Approximate values from a learned model (not first-principles results)

At the ML-HSE06+SOC level, Hg0.1875Zn0.3125Mg0.5S/AlP0.4375Sb0.5625 grown on Si0.25Ge0.75(110) (remark: this method failed a lab check) shows a valence band offset of Hg0.1875Zn0.3125Mg0.5S with respect to AlP0.4375Sb0.5625 of -2.03 eV.
According to ML-HSE06+SOC, In0.5Al0.3125Ga0.1875Sb/In0.75Ga0.25Sb grown on In0.8125Al0.1875Sb(001) (remark: this method failed a lab check) has a valence band offset of In0.5Al0.3125Ga0.1875Sb with respect to In0.75Ga0.25Sb of -0.08 eV.
According to ML-HSE06+SOC, In0.4375Al0.5625As0.75P0.25/In0.4375Al0.5Ga0.0625As grown on InP(001) (remark: this method failed a lab check) has a valence band offset of In0.4375Al0.5625As0.75P0.25 with respect to In0.4375Al0.5Ga0.0625As of -0.08 eV.
According to ML-HSE06+SOC, Zn0.125Cd0.875S0.5625Te0.4375/In0.5625Al0.25Ga0.1875As grown on InP(001) (remark: this method failed a lab check) has a valence band offset of Zn0.125Cd0.875S0.5625Te0.4375 with respect to In0.5625Al0.25Ga0.1875As of -0.25 eV.
At the ML-HSE06+SOC level, Al0.625Ga0.375P/CdS0.5Se0.4375Te0.0625 grown on InSb(001) (remark: this method failed a lab check) shows a valence band offset of Al0.625Ga0.375P with respect to CdS0.5Se0.4375Te0.0625 of 0.63 eV.
At the ML-HSE06+SOC level, ZnS0.8125Te0.1875/Si0.65625Ge0.34375 on Ge(110) (remark: this method failed a lab check) shows a valence band offset of ZnS0.8125Te0.1875 with respect to Si0.65625Ge0.34375 of -1.02 eV.
At the ML-HSE06+SOC level, Si0.15625Ge0.84375/Si0.625Ge0.375 on Si0.96875Sn0.03125(110) (remark: this method failed a lab check) shows a valence band offset of Si0.15625Ge0.84375 with respect to Si0.625Ge0.375 of 0.51 eV.
According to ML-HSE06+SOC, InAs0.8125Sb0.1875/In0.375Al0.625As grown on Al0.3125Ga0.6875Sb(001) (remark: this method failed a lab check) has a valence band offset of InAs0.8125Sb0.1875 with respect to In0.375Al0.625As of 0.27 eV.
At the ML-HSE06+SOC level, InAs0.375P0.625/ZnS0.25Se0.0625Te0.6875 grown on InP(001) (remark: this method failed a lab check) shows a valence band offset of InAs0.375P0.625 with respect to ZnS0.25Se0.0625Te0.6875 of 0.01 eV.
According to ML-HSE06+SOC, zinc telluride/CdS0.5625Se0.4375 grown on ZnTe(001) (remark: this method failed a lab check) has a valence band offset of ZnTe with respect to CdS0.5625Se0.4375 of 0.98 eV.
According to ML-HSE06+SOC, germanium/Cd0.3125Mg0.6875S grown on ZnSe(001) (remark: this method failed a lab check) has a valence band offset of Ge with respect to Cd0.3125Mg0.6875S of 2.50 eV.
According to ML-HSE06+SOC, Si0.625Ge0.375/Si0.96875Sn0.03125 on Si0.25Ge0.75(001) (remark: this method failed a lab check) has a valence band offset of Si0.625Ge0.375 with respect to Si0.96875Sn0.03125 of 0.14 eV.
At the ML-HSE06+SOC level, In0.875Al0.125P/Al0.5625Ga0.4375Sb grown on In0.25Al0.75Sb(001) (remark: this method failed a lab check) shows a valence band offset of In0.875Al0.125P with respect to Al0.5625Ga0.4375Sb of -0.49 eV.
According to ML-HSE06+SOC, CdS0.1875Te0.8125/magnesium telluride grown on CdTe(001) (remark: this method failed a lab check) has a valence band offset of CdS0.1875Te0.8125 with respect to MgTe of 0.60 eV.
According to ML-HSE06+SOC, Al0.75Ga0.25As0.5625Sb0.4375/GaAs0.1875Sb0.8125 grown on InP(001) (remark: this method failed a lab check) has a valence band offset of Al0.75Ga0.25As0.5625Sb0.4375 with respect to GaAs0.1875Sb0.8125 of -0.70 eV.
According to ML-HSE06+SOC, indium arsenide/Zn0.5Cd0.5Se0.5625Te0.4375 grown on In0.6875Al0.3125As(001) (remark: this method failed a lab check) has a valence band offset of InAs with respect to Zn0.5Cd0.5Se0.5625Te0.4375 of 0.39 eV.
At the ML-HSE06+SOC level, AlAs0.125Sb0.875/aluminum arsenide grown on In0.875Al0.125P(001) (remark: this method failed a lab check) shows a valence band offset of AlAs0.125Sb0.875 with respect to AlAs of 0.89 eV.
According to ML-HSE06+SOC, In0.4375Al0.5625As/aluminum arsenide grown on GaSb(001) (remark: this method failed a lab check) has a valence band offset of In0.4375Al0.5625As with respect to AlAs of 0.07 eV.
According to ML-HSE06+SOC, gallium arsenide/In0.125Al0.875As grown on Ge(110) (remark: this method failed a lab check) has a valence band offset of GaAs with respect to In0.125Al0.875As of 0.43 eV.
According to ML-HSE06+SOC, In0.5Ga0.5P/magnesium selenide grown on AlSb(001) (remark: this method failed a lab check) has a valence band offset of In0.5Ga0.5P with respect to MgSe of 1.48 eV.
At the ML-HSE06+SOC level, In0.375Ga0.625As0.8125Sb0.1875/In0.6875Ga0.3125P0.875Sb0.125 grown on In0.25Ga0.75As(001) (remark: this method failed a lab check) shows a valence band offset of In0.375Ga0.625As0.8125Sb0.1875 with respect to In0.6875Ga0.3125P0.875Sb0.125 of 0.43 eV.
At the ML-HSE06+SOC level, In0.375Ga0.625As/In0.0625Ga0.9375Sb grown on GaSb(001) (remark: this method failed a lab check) shows a valence band offset of In0.375Ga0.625As with respect to In0.0625Ga0.9375Sb of -0.36 eV.
According to ML-HSE06+SOC, Si0.0625Ge0.9375/Si0.03125Ge0.96875 grown on Si0.75Ge0.25(001) (remark: this method failed a lab check) has a valence band offset of Si0.0625Ge0.9375 with respect to Si0.03125Ge0.96875 of -0.03 eV.
At the ML-HSE06+SOC level, In0.375Ga0.625As0.25Sb0.75/AlAs0.5625Sb0.4375 grown on GaSb(001) (remark: this method failed a lab check) shows a valence band offset of In0.375Ga0.625As0.25Sb0.75 with respect to AlAs0.5625Sb0.4375 of 0.53 eV.